Machine-learning estimates, not calculations

At the ML-estimated r2SCAN+rVV10 level, a MoTe2(001) [P21/m]/TiSi(001) [Pnma] junction shows a work of separation W_sep of 1.27 J m⁻². At the ML-estimated r2SCAN+rVV10 level, a W(111) [Im-3m]/AgScSe2(10-10) [P-3m1] junction (remark: this method failed a lab check: work of separation) shows a work of separation W_sep of 2.35 J m⁻². According to ML-estimated r2SCAN+rVV10, a B13C2(01-12) [R-3m]/TbZn(110) [Pm-3m] junction has a work of separation W_sep of 3.5 J m⁻². According to ML-estimated r2SCAN+rVV10, a CrB4(001) [Pnnm]/V3B2(100) [P4/mbm] junction has a work of separation W_sep of 5.69 J m⁻². According to ML-estimated r2SCAN+rVV10, a Rb2S(110) [Fm-3m]/InGaSb2(100) [P-4m2] [zincblende (110)] junction has a work of separation W_sep of 0.55 J m⁻². At the ML-estimated r2SCAN+rVV10 level, a ZnGa2Te4(100) [I-4]/BaSnO3(100) [Pm-3m] junction shows a work of separation W_sep of 0.41 J m⁻². At the ML-estimated r2SCAN+rVV10 level, Ccce AuSn4(010) on I4/mmm Ba2PbO4(001) (remark: this method failed a lab check: work of separation) shows a work of separation W_sep of 0.83 J m⁻². At the ML-estimated r2SCAN+rVV10 level, a Ta(100) [Im-3m]/TaS3(10-2) [P21/m] junction shows a work of separation W_sep of 3.22 J m⁻². At the ML-estimated r2SCAN+rVV10 level, an YH2(110) [Fm-3m]/NbRuSb(110) [F-43m] junction (remark: this method failed a lab check: work of separation) shows a work of separation W_sep of 2.13 J m⁻². At the ML-estimated r2SCAN+rVV10 level, an Al(110) [Fm-3m]/ThN(100) [Fm-3m] junction shows a work of separation W_sep of 1.66 J m⁻². At the ML-estimated r2SCAN+rVV10 level, a Nb3Pt(110) [Pm-3n]/MgPd(110) [Pm-3m] junction shows a work of separation W_sep of 3.16 J m⁻². According to ML-estimated r2SCAN+rVV10, a Sb2Te3(0001) [R-3m]/BaAgP(0001) [P63/mmc] junction has a work of separation W_sep of 0.75 J m⁻². According to ML-estimated r2SCAN+rVV10, a Mo3B2(110) [P4/mbm]/Ta(100) [Im-3m] junction has a work of separation W_sep of 5.86 J m⁻². At the ML-estimated r2SCAN+rVV10 level, Fm-3m Cu(111) on Pmmn RuB2(001) shows a work of separation W_sep of 3.33 J m⁻². At the ML-estimated r2SCAN+rVV10 level, Pnnm CrB4(101) on Pm-3m TbMg(110) shows a work of separation W_sep of 3.12 J m⁻². According to ML-estimated r2SCAN+rVV10, a CuSe2(010) [Pnnm]/SiO2(110) [I-42d] junction (remark: this method failed a lab check: work of separation) has a work of separation W_sep of 0.63 J m⁻².